Rough figures, taken from calculations and perturbed at random

monoclinic HfO<sub>2</sub> in P2<sub>1</sub>/c, defect pair of the oxygen vacancy and an yttrium dopant on a hafnium site by approximate HSE06 hybrid DFT -> binding energy of the complex for Y<sub>Hf</sub><sup>-1</sup> + V<sub>O</sub><sup>+2</sup> -> (Y<sub>Hf</sub>-V<sub>O</sub>)<sup>+1</sup> (energy cost of separating the pair) 0.85 eV